Estimates for ideal, clean interfaces

P2₁/m tantalum trisulfide (102̄) on top of Pnma nickel germanide (001) was studied in estimated r²SCAN+rVV10, where its ideal work of separation equals 0.82 J m-2.

Within estimated r²SCAN+rVV10, Pnma Ir₃Si₄ (100) on top of P6₃/mmc zirconium (0001) is found to have an ideal work of separation of 4.24 J m-2.

Within estimated r²SCAN+rVV10, the interface between ruthenium aluminide (110) and scheelite-type barium tungstate (001) (remark: this method failed a lab check: a work of adhesion's change between two substrates) is found to have an ideal work of separation of 0.62 J m-2.

R3̄m MgB₉N (0001) on top of Pnma potassium sulfate (100) was studied in estimated r²SCAN+rVV10, where its ideal work of separation equals 0.91 J m-2.

Within estimated r²SCAN+rVV10, Pm-3n Nb3Ge(100) on Pm-3m LaPb3(111) is found to have an ideal work of separation of 2.21 J m-2.

Within estimated r²SCAN+rVV10, F4̄3m gallium phosphide (110) on top of Pmmm potassium aurate (011) is found to have an ideal work of separation of 0.75 J m-2.

P2/c ScTaO4(110) on Pnma GdGaO3(100) was studied in estimated r²SCAN+rVV10, where its ideal work of separation equals 2.14 J m-2.

I4̄2d zinc germanium arsenide (100) on top of I4mm PZT 50/50 (110) [perovskite (100)] was studied in estimated r²SCAN+rVV10, where its ideal work of separation equals 1.23 J m-2.